formula & functional & remark & EWF [eV] \\
\hline
BaRh on amorphous ZrO2 & ML-r²SCAN & a learned potential made the glass; this method failed a lab check & 3.6 \\
amorphous SiO2–CaLa interface & ML-r²SCAN & a learned potential made the glass; this method failed a lab check & 3.0 \\